Surrogate-model predictions for real and hypothetical materials (not simulated directly):

Compound & Method & Remark & W_sep [J/m^2] \\
\hline
C2/m Ni3Sn4(20-1) on P21/m V2O5(001) & ML-r2SCAN+rVV10 & this method failed a lab check & 1.2 \\
orthorhombic SrZrO3(001)/Pb2ZrTiO6(110) [perovskite (100)] junction & ML-r2SCAN+rVV10 & this method failed a lab check & 2.2 \\
ScN(100)/Ta2N(10-10) junction & ML-r2SCAN+rVV10 & this method failed a lab check & 2.6 \\
TaAs(103)/Ag2SO4(001) junction & ML-r2SCAN+rVV10 & this method failed a lab check & 1.0 \\